Provenance: each value below was estimated by a machine-learned model emulating the named method, and none was calculated or measured. Some random noise has been added.

Our ML-r²SCAN estimate of the relaxed interfacial work of separation for the W(110)/WSi2(101) (molybdenum disilicide structure) stack with Mg impurities at 1.2e15 cm⁻² between the layers (remark: not checked against measurements) is 2.3 J/m².
ML-r2SCAN+rVV10 predicts the relaxed interfacial work of separation for an overlayer of Al3Sc(111) on MgF2(110) (rutile structure) with 2.5e14 F atoms per square centimetre at the buried interface (remark: this method failed a lab check: a work of adhesion's change between two substrates) to be 0.7 J/m².
Property: relaxed work of separation (cost per unit area of detaching the film, with the impurity on the more favourable face); system: the In(101)/ZnO(10-10) (wurtzite structure) stack with 2.6e14 atoms/cm² of O between the layers (remark: this method failed a lab check: a work of adhesion's change between two substrates); ML-r2SCAN+rVV10 value: about 1.3 J/m².
For the work of separation after relaxation of IrO2(110) (rutile structure) covered first with 1.3e15 B atoms per square centimetre and then with Pt(001) (remark: this method has passed no lab check, and failed one on pairs that react), ML-r2SCAN+rVV10 yields 3.5 J/m².
This section concerns the interface between TiAl(101) and Al-terminated Ti2AlN(0001) (211 MAX structure) containing 12.1 atoms of Zr per square nanometre (remark: this method has passed no lab check, and failed one on pairs that react), whose relaxed work of separation in ML-r2SCAN+rVV10 is 3.5 J/m².
System: Au(111) bonded to YOF(0001) (rhombohedral oxyfluoride structure) with a sheet density of 1.2e15 Cl atoms per cm² in between (remark: not checked against measurements); functional: ML-r²SCAN; interfacial work of separation (both surfaces relaxed, impurity retained by the one that binds it more strongly): 0.1 J/m².
With ML-r2SCAN+rVV10, the relaxed work of separation for the Sn(100)/ZnWO4(010) (wolframite structure) stack with 0.90 ML of Cl between the layers (remark: this method failed a lab check: a work of adhesion's change between two substrates) is 0.4 J/m².
This section concerns CuZn(110) bonded to Pd2Si(10-11) (Fe2P structure) with O at a coverage of 1/2 ML in between (remark: this method has passed no lab check, and failed one on pairs that react), whose relaxed work of separation in ML-r2SCAN+rVV10 is 1.75 J/m².
Next is the Cu(001)/W5Si3(101) (W5Si3 structure) interface with Zr at an areal density of 9.7 nm^-2 (remark: this method has passed no lab check, and failed one on pairs that react), where ML-r2SCAN+rVV10 puts the work of separation at 3.7 J/m².
In the case of a layer of Mo(110) on a substrate of Na2O(111) (antifluorite structure) with Si at a dose of 2.9e14 cm^-2 sandwiched between them (remark: not checked against measurements), the relaxed interfacial work of separation from ML-r²SCAN is 1.3 J/m².
With ML-r²SCAN, the interfacial work of separation for Bi(0001) bonded to ZrSiO4(101) (zircon structure) with 8.8e14 atoms/cm² of S in between (remark: not checked against measurements) is 0.4 J/m².
ML-r²SCAN predicts the relaxed work of separation for NiAl(110)/HfSi2(101) (C49 structure) with 2.0 atoms of B per square nanometre between film and substrate (remark: not checked against measurements) to be 2.2 J/m².
